A fitted model's guesses for real and hypothetical materials (not calculations):

When a-Al₄₀As₁₀Sn₁₁Te₃₉ is calculated with ML-r2SCAN+rVV10 (remark: a learned potential made the glass), the ΔE_f is -0.4 eV per atom.
When the (111) facet of BaLa₂F₈ (P4/mmm, #123) (from the bulk band edges) is calculated with ML-r²SCAN, the valence band maximum below the vacuum level is 8.3 eV.
When the palmierite-type Sr₃V₂O₈ (0001)/monoclinic Al₂O₃ (100) interface is calculated with ML-r2SCAN+rVV10 (remark: this method failed a lab check), the work of separation (WoS) is 0.8 J/m2.
We ran ML-r²SCAN on NbO on β-Ga2O3(001) and found that its interface energy E_int is -2.1 J/m2.
We ran ML-PBEsol on Lu₆Si₁₅Ni₁₂Sn₅I₂ (Ibam, #72) and found that its room-temperature resistivity is 36 μΩ-cm.
When the layered perovskite Ca₃Ti₂O₇ (100)/cubic NaBr (100) heterojunction is calculated with ML-r2SCAN+rVV10 with HSE06 band edges, the valence band lineup (Ca₃Ti₂O₇ measured from NaBr) is 0.4 eV.
We ran ML-r²SCAN on the (130) surface of RbGd2CuS4 (Cmcm) and found that its valence band maximum below the vacuum level is 4.3 eV.
When MgNi(BO₃)₂ (R3c, #161) is calculated with ML-r2SCAN+U, the incompressibility is 183 GPa.
We ran ML-r²SCAN on the (10-13) facet of KSc₄B₆O₂ (P-3m1, #164) and found that its surface formation energy is 1.5 J/m2.
We ran ML-r²SCAN on the (201) facet of ZnAl₂ (Pnma, #62) and found that its E_vac − E_F is 4.1 eV.
When the (110) facet of WTe₂ (I4/mmm, #139) is calculated with ML-RPBE, the RPBE ΔE_ads(*N) is 0.5 eV.
We ran ML-r2SCAN+rVV10 with HSE06 band edges on a face-centered cubic Pt (111)/tetragonal AgInS₂ (101) stack (remark: this method failed a lab check) and found that its n-type Schottky barrier height is 0.4 eV.
When the (11-20) facet of TiZn₃Pt₃W (P-6, #174) is calculated with ML-r²SCAN, the E_vac − E_F is 4.6 eV.
We ran ML-r2SCAN+rVV10 on the (100) facet of MgNd₂Te₄ (P2/m, #10) (remark: 4f levels left out) and found that its valence band maximum below the vacuum level is 5.5 eV.
When CuPt on amorphous Al2O3 with 4.5 O/nm² between them is calculated with ML-r²SCAN (remark: a learned potential made the glass; this method failed a lab check), the Φ_m,eff is 6.1 eV.
When a-SrO-Sc₂O₃-Nb₂O₅ (28.3 mol% Sc₂O₃ and 9.7 mol% Nb₂O₅, balance SrO) is calculated with ML-r²SCAN (remark: a learned potential made the glass), the static dielectric constant ε_0 is 16.
When the (11-20) facet of CaLa₂TiO₆ (R-3, #148) is calculated with ML-r²SCAN, the surface formation energy is 1.0 J/m2.
When ScAl₃Ti₄O₁₂ (R3, #146) is calculated with ML-r²SCAN, the G is 102 GPa.
We ran ML-r2SCAN+rVV10 on ML Sb₂Te₃ in contact with Mg (0001) and found that its unrelaxed interfacial cleavage energy is 0.8 J/m2.
When the (001) facet of K₂GeTe₂ (P2₁/m, #11) is calculated with ML-r2SCAN+rVV10, the valence band maximum below the vacuum level is 3.7 eV.
We ran ML-HSE06 on GaGeH₃CO₃ (R-3, #148) and found that its electronic contribution to the dielectric constant is 2.7.
We ran ML-r²SCAN on amorphous Zn48Sn40In6Ga6 oxide (remark: a learned potential made the glass) and found that its static dielectric constant ε_0 is 14.
When ML GaSe in contact with PdBi₂ is calculated with ML-r2SCAN+rVV10 with HSE06 band edges (remark: this method failed a lab check), the n-type Schottky barrier height is 0.5 eV.
We ran ML-HSE06 on Tl₂IrPbIBr₇ (P1, #1) and found that its predicted band gap is 0.9 eV.